Estimates, from a fitted model

# ML-estimated heat of formation [eV/atom]; ML-estimated mean atomic volume [Å³ per atom]
BaPr$_2$Mo$_3$As$_2$O$_{18}$ | -2.4 14.44
BaCoI$_4$ (barium cobalt iodide) | -1.1 38.6
Cr$_3$CdCl$_{11}$ (chromium cadmium chloride) | -1.4 23.3
intermetallic Ti$_2$Nb | -0.03 17.62
SrNbF$_7$ (strontium niobium fluoride) | -3.6 13.56
Cu$_2$CrO$_5$ (copper chromium oxide) | -1.2 12.42
Na$_9$P$_3$WO$_{15}$ | -2.4 12.94
Tl$_2$Se$_3$ (thallium selenide) | -0.23 28.1
Zr$_3$WS$_9$ (zirconium tungsten sulfide) | -1.4 22.2
SrV0.4W0.6O3 | -2.8 12.36
Ni$_2$C (nickel carbide) | 0.07 9.23
Tm$_3$HO$_5$ | -3.5 11.89
RbC$_3$Mn$_3$N$_4$H$_5$W (P2$_1$/c) | -0.27 12.90
LiRh(SiO$_3$)$_2$ | -2.5 10.36
intermetallic Al$_5$Fe$_2$ | -0.26 13.73
SrBr2(H2O)2 | -1.5 15.21
RhF4 | -1.5 12.77
GdCoO3 | -2.6 10.54
BaDyF$_5$ (barium dysprosium fluoride) | -4.3 14.87
AlI (aluminum iodide) | -0.49 32.6
FeLa$_2$O$_4$ (iron lanthanum oxide) | -3.1 14.02
CaTeH4O6 | -1.6 10.03
MgSeO$_4$ | -1.7 12.03
SrMn3C | -0.16 15.29